| compound | symmetry | case | method | remark | donor level (+1/0) above Ev [eV] |
|---|---|---|---|---|---|
| Be2 Ge1 Mg1 S4 | I-42m, tetragonal | Ge on the Mg site | ML-r2SCAN+rVV10 with HSE06 band edges | further charges may be stable | 0.66 |